At the ML-r2SCAN+rVV10 level, Pt(001) on Ti-ended Ti2SnC(0001) (211 MAX structure) (remark: this method failed a lab check) shows a work of separation of 6.35 J/m².
According to ML-r2SCAN+rVV10, a Pd(001) coating on NbB(111) (remark: this method failed a lab check) has a work of separation of 4.60 J/m².
According to ML-HSE06 hybrid DFT, Rb4Cu2HgO4 (P21/c) has an electronic permittivity of 3.12.
According to ML-r2SCAN meta-GGA, a La₂InBN₃(202̄1) slab (P3̄m1) has a surface energy of 0.75 J/m².
According to ML-r2SCAN meta-GGA, amorphous Al76Sc24 oxide (remark: a learned potential made the glass) has an estimated gap with tail states of 4.18 eV.
At the ML-r2SCAN+D3 level, amorphous As37Sb11Si3Se41Te8 (remark: a learned potential made the glass) shows an estimated gap without tail states of 1.50 eV.
According to ML-HSE06 hybrid DFT, O_Cl in Zn₂S₇Cl₆ (Pnnm) (remark: further charges may be stable) has a transition level above valence band (0/-1) of 1.27 eV.
At the ML-r2SCAN+rVV10 level, Mn6Li6CdN4O4 (P-1) shows a shear modulus of 54 GPa.
At the ML-r2SCAN and r2SCAN+rVV10 level, RbPrSiO₄ (C2) shows an electronic permittivity of 3.11.
At the ML-HSE06 hybrid DFT level, glassy 37Al₂O₃–41.1SrO–21.9SiO₂ (mol%) (remark: a learned potential made the glass) shows an estimated gap with tail states of 5.10 eV.
According to ML-r2SCAN+rVV10 with HSE06 band edges, cubic ZrB₁₂(100) on top of rock-salt KI(100) (remark: this method failed a lab check) has an electron barrier of 1.94 eV.
At the ML-r2SCAN meta-GGA level, AgHfO(PO4) (C2/c) (temperature: 300) shows a mean lattice thermal conductivity with one isotope of each element at 300 K by the Boltzmann equation in r2SCAN of 1.51 W/(m K).